Machine-learning estimates, not calculations

estimated HSE06 run on wurtzite AlN in P63mc, Sc on the Al site beside Na substituting for Al finished: binding energy (Fermi level at the valence band's top) = 0.05 eV
estimated HSE06 run on 4H-SiC, Ga on Si's site next to interstitial N finished: pair binding energy at total charge -2 = -0.55 eV
ML-HSE06 run on monoclinic HfO2, Be on Hf's site next to Fe on Hf's site finished: binding energy associated with Be_Hf(0) + Fe_Hf(0) → Be_Hf–Fe_Hf(0) = 0.87 eV
surrogate HSE06 run on diamond, Be_C-Pd_C complex finished: energy lowering upon pairing, Be_C(-1) + Pd_C(0) → Be_C–Pd_C(-1) = 4 eV